Calculated results with some random noise added

1. ZnO, S–vacancy defect pair (SO–VZn): approximate HSE06 (remark: S_O–v_Zn(+4) can rearrange into a lower defect; S_O–v_Zn(+4) may not be converged; S_O–v_Zn can rearrange into a lower defect; the host may rearrange around S_O(+2)) binding energy (positive if they attract) (S_O(+2) + v_Zn(+1) + h⁺ → S_O–v_Zn(+4)) 5.64 eV